Surrogate-model predictions (not simulated directly):

[ML-r²SCAN] W0.37Al0.26Ni0.23B0.14 glass (remark: a learned potential made the glass): energy of formation = -0.02 eV atom⁻¹